Calculated results with some random noise added

Formula & Space group & Case & Theory & Remark & Result \\
\hline
bulk 2H-molybdenum disulfide & - & interstitial Au (Au_i) diffusion, +1 charge state & approximate r²SCAN & r2SCAN's barrier changed by -0.11 eV from the smaller supercell to the larger, so it may not be converged in the cell's size & migration barrier (within the (0 0 1) plane) 0.48 eV \\
m-hafnium oxide & - & Li_i–In_Hf center & approximate HSE & - & binding energy (positive if they attract) (In_Hf(-1) + Li_i(+1) → In_Hf–Li_i(0)) 0.35 eV \\
rutile TiO2 & P42/mnm & Nb on Ti's site next to a vacancy of Ti & approximate HSE & sensitive to the host's soft mode; the host may rearrange around Nb_Ti–v_Ti(0); the host may rearrange around v_Ti(0) & binding energy (positive if they attract) (between neutral defects) 1.55 eV \\
gallium nitride & - & C_N–As_N center & approximate HSE & - & binding energy (positive if they attract) (Fermi level at the conduction band's bottom) -0.05 eV \\
sphalerite (zinc sulfide) & - & Cl_S–Al_Zn center & approximate HSE & Al_Zn–Cl_S(+2) is lower with its parts further apart; the host may rearrange around Al_Zn–Cl_S(0) & transition level above valence band (+2/0) 2.41 eV \\
magnesium oxide & - & Ti_Mg–Ga_Mg center & approximate HSE & - & binding energy (positive if they attract) (Ga_Mg(+1) + Ti_Mg(+1) → Ga_Mg–Ti_Mg(+2)) -0.69 eV \\
A-lanthanum oxide & - & V_O–V_La center & approximate HSE & the host may rearrange around v_La–v_O(+1); the host may rearrange around v_La(-1) & binding energy (positive if they attract) (v_La(-1) + v_O(+2) → v_La–v_O(+1)) 1.3 eV \\
sapphire (alumina) & - & Mg_Al–C_O center & approximate HSE & - & binding energy (positive if they attract) (between neutral defects) 2.21 eV \\
ordered Hf0.5Zr0.5O2 & No. 7 & W_Hf–La_Hf center, compositionally ordered alloy & approximate HSE & some electrons of La_Hf–W_Hf(-4) may be the host's own; some electrons of La_Hf–W_Hf(-5) may be the host's own; La_Hf–W_Hf(-5) may not be converged & transition level above valence band (-4/-5) 5.02 eV \\
cubic yttrium oxide & - & Hf_Y–Hf_Y center & approximate HSE & - & binding energy (positive if they attract) (between neutral defects) 0.59 eV \\
3C-SiC & F-43m & vacancy of C next to a vacancy of C & approximate HSE & - & binding energy (positive if they attract) (Fermi level at mid-gap) -0.13 eV \\
wurtzite ZnO & P63mc & Li on Zn's site next to a vacancy of Zn & approximate HSE & Li_Zn probably holds its hole too weakly here & binding energy (positive if they attract) (Fermi level at the conduction band's bottom) -1.03 eV \\
monoclinic zirconia & - & Ta_Zr–Sc_Zr center & approximate HSE & - & binding energy (positive if they attract) (Sc_Zr(-1) + Ta_Zr(+1) → Sc_Zr–Ta_Zr(0)) 0.44 eV \\
β-Ga2O3 & C2/m & Ca on Ga's site next to a vacancy of Ga & approximate HSE & Ca_Ga–v_Ga can rearrange into a lower defect; v_Ga can rearrange into a lower defect & binding energy (positive if they attract) (Ca_Ga(-1) + v_Ga(0) → Ca_Ga–v_Ga(-1)) 1.24 eV \\
CaF2 & Fm-3m & Cr migration by the interstitial mechanism, fluorite-type, charge +3, unpaired electrons: 3 & approximate r²SCAN & - & migration barrier (in all three dimensions) 2.41 eV \\
germanium & - & interstitial He (He_i) diffusion, neutral & approximate r²SCAN & - & migration barrier (in all three dimensions) 0.09 eV \\
rhombohedral lanthanum aluminate & - & H_i–N_O center & approximate HSE & - & binding energy (positive if they attract) (between neutral defects) 4.79 eV \\
aluminum nitride & - & Zr_Al–Be_Al center & approximate HSE & - & transition level above valence band (0/-1) 4.53 eV \\
ordered zinc-blende Si0.5Ge0.5 & - & interstitial Zn (Zn_i) diffusion, +2 charge state & approximate r²SCAN & - & migration barrier (in all three dimensions) 0.76 eV \\
zircon-type ZrSiO4 & - & La_Zr–Al_Si center & approximate HSE & - & binding energy (positive if they attract) (Fermi level at mid-gap) -0.79 eV \\
InGaZnO4 & P2/m & Zn on Ga's site next to a vacancy of Ga, an ordered alloy & approximate HSE & v_Ga(-2) can rearrange into a lower defect; v_Ga can rearrange into a lower defect & binding energy (positive if they attract) (Zn_Ga(-1) + v_Ga(-2) → Zn_Ga–v_Ga(-3)) -0.41 eV \\
tetragonal tin monoxide & - & interstitial Sb (Sb_i) diffusion, -1 charge state & approximate r²SCAN & - & migration barrier (within the (0 0 1) plane) 0.98 eV \\
β-silicon nitride & - & interstitial Ga (Ga_i) diffusion, +1 charge state & approximate r²SCAN & - & migration barrier (along [0 0 1]) 0.34 eV \\
gallium arsenide & - & interstitial C (C_i) diffusion, neutral, unpaired electrons: 2 & approximate r²SCAN & The search reached its limit of time before it had tried every likely hop, so a lower path is likelier than usual; If the spin changes on the way, to 0 unpaired electrons, the barrier in r2SCAN could be as low as 0.86 eV; If the spin changes on the way, to 0 unpaired electrons, the barrier in HSE06 could be as low as 0.87 eV & migration barrier (in all three dimensions) 0.78 eV \\